Surrogate-model predictions (not simulated directly).

Compound, Symmetry, Method, Result
tetragonal ordered PdGa2.5Al1.5, P-4m2, ML-DFT-r2SCAN, plasma frequency 5.79 eV
hexagonal SbNb4S8, P63/mmc, ML-DFT-r2SCAN, plasma frequency 1.87 eV
monoclinic Fe13Pd9, C2/m, ML-DFT-r2SCAN, plasma frequency 5.24 eV
trigonal CaZnSi, P-3m1, ML-DFT-r2SCAN, plasma frequency 1.84 eV
Nb4GaGe, P4/mmm, ML-DFT-r2SCAN, plasma frequency 4.05 eV
tetragonal LaIr2SnP, P4/nmm, ML-DFT-r2SCAN, plasma frequency 3.57 eV
hexagonal Y3Zn3Co5Ge3, P-6, ML-DFT-r2SCAN, plasma frequency 1.69 eV
hexagonal TaCrGaC, P63mc, ML-DFT-r2SCAN, plasma energy in r2SCAN 2.63 eV
orthorhombic Zr2Fe2In, Pna21, ML-DFT-r2SCAN, plasma frequency 2.10 eV
orthorhombic NbRh, Cmcm, ML-DFT-r2SCAN, plasma frequency 3.80 eV
orthorhombic NiCTe, Pmn21, ML-DFT-r2SCAN, plasma frequency 3.46 eV
Sc12Pa2Ga3Ni6Os8, R3m, ML-DFT-r2SCAN, plasma frequency 1.81 eV
tetragonal Ca3Ir2Se3, P4/nmm, ML-r2SCAN+rVV10, plasma frequency 3.23 eV
rhombohedral ScHf2N, R3m, ML-DFT-r2SCAN, plasma frequency 2.98 eV
tetragonal CrRhRu2, P4/mmm, ML-DFT-r2SCAN, plasma frequency 6.75 eV
Y2Ag3AuAl4, P-4m2, ML-DFT-r2SCAN, plasma frequency 5.56 eV